Machine-learning estimates for real and hypothetical materials.

orthorhombic CaLa4SnS8 (Pmc21, no. 26), (310) surface
functional: ML-r2SCAN meta-GGA
surface energy: 0.62 J/m2

cubic Cs2HgCuF6 (Fm-3m, no. 225)
functional: ML-r²SCAN and HSE06
static dielectric constant: 8.7

tetragonal TbSm2Ag3Se6 (P-4m2, no. 115)
functional: ML-HSEsol
static dielectric constant: 16.5

trigonal Hf3SnOMo (P-3m1, no. 164)
functional: ML-r2SCAN meta-GGA
predicted band gap: 0.00 eV

amorphous In0.67Hf0.33O1.67
functional: ML-r2SCAN meta-GGA
remark: a learned potential made the glass
static dielectric constant: 17.5

triclinic BaMgV4Ge6F30 (P-1, no. 2)
functional: ML-HSE06 hybrid DFT
electronic permittivity: 2.47

triclinic Li2Ta2Rh2TlTi (P1, no. 1)
functional: ML-r²SCAN+rVV10
shear modulus: 58 GPa

amorphous Ti0.64Si0.13Fe0.13Ta0.1
functional: ML-r2SCAN meta-GGA
remark: a learned potential made the glass; the modulus is about 15% above a fully relaxed glass's
Young's modulus: 119 GPa

V3Cr on amorphous HfO2
functional: ML-r2SCAN meta-GGA
remark: a learned potential made the glass; this method failed a lab check
effective work function: 3.76 eV

CrIr(TaO4)2 (P21/m), (010) surface, from the bulk band edges
functional: ML-r²SCAN+U
ionization energy: 5.44 eV

hexagonal GaSi3N5 (P63/m, no. 176)
functional: ML-r2SCAN meta-GGA
mean electron effective mass: 0.45 m_e

orthorhombic Ba8ZnGa13Sn4 (Pmmm, no. 47)
functional: ML-r2SCAN meta-GGA
formation energy: -0.56 eV/atom

Al0.6875Ga0.3125Sb/In0.75Al0.25As0.875Sb0.125 on InAs(001)
functional: ML-HSE06 + spin-orbit coupling
remark: this method failed a lab check
hole barrier from the first layer into the second: 0.32 eV

PtCuSi (F-43m)
functional: ML-r2SCAN meta-GGA
phonon-limited resistivity at 300 K: 10.2 μΩ cm

LaRh3Si2 (Cmmm)
functional: ML-r2SCAN meta-GGA
plasma frequency: 4.16 eV

SrNp(PO4)2 (Cmce)
functional: ML-r2SCAN meta-GGA
static dielectric constant: 10.8

rhombohedral KBiS2(10-14) deposited on triclinic Ca2V2O7(001)
functional: ML-r²SCAN+rVV10 with HSE06 band edges
valence offset (film less substrate): 2.45 eV

KNb0.5Ta0.5O3/PbTiO3 heterojunction on a (001) KTaO3 substrate
functional: an ML model of a dielectric-dependent hybrid + spin-orbit coupling
remark: this method failed a lab check
electron barrier from the first layer into the second: 0.18 eV

amorphous Hf0.51Nb0.31Si0.18O2.16
functional: ML-r²SCAN+rVV10
remark: a learned potential made the glass
density: 6.34 g/cm³

amorphous Ge40Ga3Te57
functional: ML-r²SCAN+D3
remark: a learned potential made the glass
predicted gap without tail states: 0.93 eV

Bi0.5La0.5InO3/BaSnO3 heterojunction on a (001) Ca0.5Pb0.5HfO3 substrate
functional: an ML model of a dielectric-dependent hybrid + spin-orbit coupling
remark: this method failed a lab check
hole barrier from the first layer into the second: 1.41 eV

Mg2CdSe3 (Cc), Pd on Mg's site, in the growth that favours it most
functional: ML-r²SCAN+rVV10 with HSE06 band edges
remark: further charges may be stable
formation energy with Fermi level in mid gap: 1.50 eV

monoclinic MgMnP2O7 (Pm, no. 6), temp. 300 K
functional: ML-r²SCAN+U
isotopically pure lattice thermal conductivity: 3.6 W/(m K)

tetragonal TiCo4Ge3 (P4/mmm, no. 123)
functional: ML-r2SCAN meta-GGA
bulk modulus: 186 GPa

Cs2RbInBi2 (Ibam), Rb on Bi's site
functional: ML-r²SCAN with HSE06 band edges
remark: further charges may be stable
transition level above valence band (+1/0): 0.38 eV

Ba6In5N (R-3c), Ba and In on each other's sites, charge: 0
functional: ML-r2SCAN meta-GGA
energy to exchange two nearby atoms: 1.93 eV

triclinic Al3In2Ag3SnSeS10 (P-1, no. 2)
functional: ML-r2SCAN meta-GGA
bulk modulus: 43.4 GPa

amorphous Hf0.5Ba0.36Lu0.14O1.57
functional: ML-r²SCAN with HSE06's shift
remark: a learned potential made the glass; this method failed a lab check
predicted Tauc gap: 5.24 eV

GaN/Zn0.8125Mg0.1875O heterojunction on a (10−10) CdO substrate
functional: ML-HSE06 + spin-orbit coupling
remark: this method failed a lab check
hole barrier from the first layer into the second: 0.23 eV

orthorhombic Ti2AuB (Cmcm, no. 63), neutral gold vacancy defect (Vac_Au), in the gold-rich limit
functional: ML-r2SCAN meta-GGA
formation energy: 1.94 eV

Ga0.4375Al0.5625As/CdSe heterojunction on a (001) MgS0.45Se0.55 substrate
functional: ML-HSE06 + spin-orbit coupling
remark: this method failed a lab check
hole barrier from the first layer into the second: 0.55 eV

monoclinic Pd5B2(100) on a rhombohedral BiAlO3(11-20) substrate
functional: ML-r²SCAN+rVV10
remark: this method failed a lab check
work of separation: 1.90 J/m²